Machine-learning estimates, not calculations

[ML-estimated r2SCAN+rVV10] SrPd5(10-10) deposited on SrS(100) (remark: this method failed a lab check: work of separation): W_sep = 1.31 J m⁻²
[ML-estimated r2SCAN+rVV10] TiNb3O6(10-11) deposited on NaCl(110): W_sep = 0.78 J m⁻²
[ML-estimated r2SCAN+rVV10] HfO2(010) [Pbca] deposited on GaP(110): W_sep = 1.39 J m⁻²
[ML-estimated r2SCAN+rVV10] InBi(102) deposited on tetragonal GeO2(110) (remark: this method failed a lab check: work of separation): W_sep = 0.59 J m⁻²
[ML-estimated r2SCAN+rVV10] film of V(110) on TaC(001) (remark: this method has passed no lab check, and failed one on pairs that react): W_sep = 4.32 J m⁻²
[ML-estimated r2SCAN+rVV10] CrB(010) deposited on Ir(100): W_sep = 5.92 J m⁻²
[ML-estimated r2SCAN+rVV10] WSe2(0001) deposited on CaAgP(10-10): W_sep = 0.59 J m⁻²
[ML-estimated r2SCAN+rVV10] Rh2P(100) deposited on VN(100): W_sep = 3.01 J m⁻²